Machine-learning estimates, not calculations

## monoclinic HfO2, Ti_Hf-Cu_i complex
ML-HSE06 results
remark: shallow levels aren't counted
ε(-2/-3) − E_V: 5.66 eV